Actually the ML-estimated band gap E_g of SrBrI is 5.91 eV.